Learned estimates of DFT results (not first-principles results)

CaHgZn$_{2}$Te$_{4}$ (calcium mercury zinc telluride) (space group I$\bar{4}$2m, No. 121), point defect $\mathrm{H_{i}}$; an ML model of the study of a defect (r²SCAN+rVV10, against HSE06's band edges) (remark: further charges may be stable); formation energy of the defect with the Fermi level at mid-gap, under growth conditions that favour it 1.6 eV
Ca2GeO4 (space group I4/mmm), interstitial H; an ML model of the study of a defect (r²SCAN, against HSE06's band edges, with one trapped carrier's self-interaction removed) (remark: further charges may be stable); formation energy of the defect with the Fermi level at mid-gap, under growth conditions that favour it 1.2 eV
Cs2Au2TiTe4 (space group P42/mcm), interstitial H; an ML model of the study of a defect (r²SCAN+rVV10, against HSE06's band edges) (remark: further charges may be stable); formation energy of the defect with the Fermi level at mid-gap, under growth conditions that favour it 1.8 eV
CuBiC$_{3}$O$_{3}$ (space group I4$_{1}$/amd, No. 141), point defect $\mathrm{B_{C}}$; an ML model of the study of a defect (r²SCAN+rVV10, against HSE06's band edges) (remark: further charges may be stable); formation energy of the defect with the Fermi level at mid-gap, under growth conditions that favour it 2.3 eV
InF3 (space group R-3c), Ru on In's site, in the growth that favours it most; ML-r²SCAN with HSE06 band edges (remark: further charges may be stable); defect formation energy at mid-gap -0.2 eV
BeMgP$_{4}$O$_{12}$ (space group C222$_{1}$, No. 20), point defect $\mathrm{Be_{i}}$, Δμ at the growth limit of lowest defect ΔH$_{f}$; ML-r²SCAN with HSE06 band edges (remark: further charges may be stable); defect formation energy at mid-gap 3.0 eV
beryllium selenide (space group F$\bar{4}$3m, No. 216), point defect $\mathrm{Mg_{Be}}$, Δμ at the growth limit of lowest defect ΔH$_{f}$; ML-r²SCAN with HSE06 band edges (remark: further charges may be stable); defect formation energy at mid-gap 0.8 eV
GeSnO4 (space group Cm), O vacancy, in the growth that favours it most; ML-r²SCAN with HSE06 band edges (remark: further charges may be stable); defect formation energy at mid-gap -0.3 eV
Ga$_{2}$GeO$_{5}$ (space group Cmcm, No. 63), point defect $\mathrm{Al_{Ge}}$, Δμ at the growth limit of lowest defect ΔH$_{f}$; ML-r²SCAN with HSE06 band edges (remark: further charges may be stable); defect formation energy at mid-gap 0.7 eV
Ba$_{3}$Ra$_{4}$SrO$_{14}$ (barium radium strontium oxide) (space group Pmma, No. 51), point defect $\mathrm{F_{O}}$, Δμ at the growth limit of lowest defect ΔH$_{f}$; ML-r²SCAN with HSE06 band edges (remark: further charges may be stable); defect formation energy at mid-gap 0.2 eV
HgSn$_{11}$Se$_{22}$ (mercury tin selenide) (space group P$\bar{1}$, No. 2), point defect $\mathrm{Vac_{Se}}$, Δμ at the growth limit of lowest defect ΔH$_{f}$; ML-r²SCAN+rVV10 with HSE06 band edges (remark: further charges may be stable); defect formation energy at mid-gap 0.6 eV
Cs$_{4}$Al$_{4}$Si$_{19}$ (cesium aluminum silicide) (space group R3c, No. 161), point defect $\mathrm{K_{Cs}}$; an ML model of the study of a defect (r²SCAN, against HSE06's band edges) (remark: further charges may be stable); formation energy of the defect with the Fermi level at mid-gap, under growth conditions that favour it 0.1 eV
Tl$_{2}$CaSe$_{2}$ (thallium calcium selenide) (space group R$\bar{3}$m, No. 166), point defect $\mathrm{Mn_{Ca}}$; an ML model of the study of a defect (r²SCAN+rVV10, against HSE06's band edges) (remark: further charges may be stable); formation energy of the defect with the Fermi level at mid-gap, under growth conditions that favour it 0.1 eV
rhenium ditelluride (space group P$\bar{1}$, No. 2), point defect $\mathrm{Zn_{i}}$; an ML model of the study of a defect (r²SCAN+rVV10, against HSE06's band edges) (remark: further charges may be stable); formation energy of the defect with the Fermi level at mid-gap, under growth conditions that favour it 2.4 eV
Bi$_{4}$Se$_{3}$S$_{3}$ (space group Pmc2$_{1}$, No. 26), point defect $\mathrm{Ni_{Se}}$, Δμ at the growth limit of lowest defect ΔH$_{f}$; ML-r²SCAN+rVV10 with HSE06 band edges (remark: further charges may be stable); defect formation energy at mid-gap 1.2 eV
CdGa2Po3S (space group Fddd), interstitial Po, in the growth that favours it most; ML-r²SCAN with HSE06 band edges (remark: further charges may be stable); defect formation energy at mid-gap 1.3 eV
eulytine (bismuth orthosilicate), point defect $\mathrm{Pd_{i}}$; an ML model of the study of a defect (r²SCAN, against HSE06's band edges) (remark: further charges may be stable); formation energy of the defect with the Fermi level at mid-gap, under growth conditions that favour it 2.5 eV
Sc$_{4}$Ta$_{2}$Zn$_{2}$O$_{13}$ (scandium tantalum zinc oxide) (space group P2$_{1}$, No. 4), point defect $\mathrm{Sc_{Ta}}$, Δμ at the growth limit of lowest defect ΔH$_{f}$; ML-r²SCAN with HSE06 band edges (remark: further charges may be stable); defect formation energy at mid-gap 0.0 eV
InAsO$_{3}$ (space group Pnma, No. 62), point defect $\mathrm{Se_{As}}$, Δμ at the growth limit of lowest defect ΔH$_{f}$; ML-r²SCAN+rVV10 with HSE06 band edges (remark: further charges may be stable); defect formation energy at mid-gap 1.1 eV
TlAl$_{7}$N$_{8}$ (thallium aluminum nitride) (space group Cm, No. 8), point defect $\mathrm{Co_{i}}$; an ML model of the study of a defect (r²SCAN, against HSE06's band edges) (remark: further charges may be stable); formation energy of the defect with the Fermi level at mid-gap, under growth conditions that favour it 4.2 eV
Cs$_{2}$Te$_{2}$ (cesium telluride) (space group P6$_{3}$/mmc, No. 194), point defect $\mathrm{Cs_{Te}}$, Δμ at the growth limit of lowest defect ΔH$_{f}$; ML-r²SCAN+rVV10 with HSE06 band edges (remark: further charges may be stable); defect formation energy at mid-gap 1.7 eV
CuAg$_{2}$AsO$_{4}$ (space group P1, No. 1), point defect $\mathrm{Mo_{Ag}}$; an ML model of the study of a defect (r²SCAN, against HSE06's band edges) (remark: further charges may be stable); formation energy of the defect with the Fermi level at mid-gap, under growth conditions that favour it 4.1 eV
AgBe3AlO5 (space group P-1), V_Al defect, in the growth that favours it most; ML-r²SCAN with HSE06 band edges (remark: further charges may be stable); defect formation energy at mid-gap 2.4 eV
AgZn$_{2}$AlTe$_{4}$ (silver zinc aluminum telluride) (space group I$\bar{4}$, No. 82), point defect $\mathrm{H_{i}}$; an ML model of the study of a defect (r²SCAN, against HSE06's band edges) (remark: further charges may be stable); formation energy of the defect with the Fermi level at mid-gap, under growth conditions that favour it 1.8 eV
gallium(III) arsenate (space group P3$_{1}$21, No. 152), point defect $\mathrm{S_{O}}$, Δμ at the growth limit of lowest defect ΔH$_{f}$; ML-r²SCAN with HSE06 band edges (remark: further charges may be stable); defect formation energy at mid-gap 1.4 eV
Mg$_{4}$CdSe$_{4}$S (space group Imm2, No. 44), point defect $\mathrm{Vac_{S}}$, Δμ at the growth limit of lowest defect ΔH$_{f}$; ML-r²SCAN+rVV10 with HSE06 band edges (remark: further charges may be stable); defect formation energy at mid-gap 1.7 eV
copper(II) diselenite (space group Pbcn, No. 60), point defect $\mathrm{O_{i}}$, Δμ at the growth limit of lowest defect ΔH$_{f}$; ML-r²SCAN with HSE06 band edges (remark: further charges may be stable); defect formation energy at mid-gap 1.8 eV
Li$_{4}$ZnCd$_{3}$Sb$_{4}$ (lithium zinc cadmium antimonide) (space group F$\bar{4}$3m, No. 216), point defect $\mathrm{Vac_{Li}}$, Δμ at the growth limit of lowest defect ΔH$_{f}$; ML-r²SCAN with HSE06 band edges (remark: further charges may be stable); defect formation energy at mid-gap -0.2 eV
strontium chromate(VI) (space group I4$_{1}$/a, No. 88), point defect $\mathrm{Vac_{Sr}}$, Δμ at the growth limit of lowest defect ΔH$_{f}$; ML-r²SCAN with HSE06 band edges (remark: further charges may be stable); defect formation energy at mid-gap 2.8 eV
Be2B2O5 (space group Cc), Be vacancy, in the growth that favours it most; ML-r²SCAN with HSE06 band edges (remark: further charges may be stable); defect formation energy at mid-gap -0.5 eV
scandium orthoniobate (space group P2/c, No. 13), point defect $\mathrm{Ni_{Sc}}$, Δμ at the growth limit of lowest defect ΔH$_{f}$; ML-r²SCAN with HSE06 band edges (remark: further charges may be stable); defect formation energy at mid-gap 0.3 eV
ZnBeTe2 (space group Pmn21), As on Te's site, in the growth that favours it most; ML-r²SCAN+rVV10 with HSE06 band edges (remark: further charges may be stable); defect formation energy at mid-gap -0.3 eV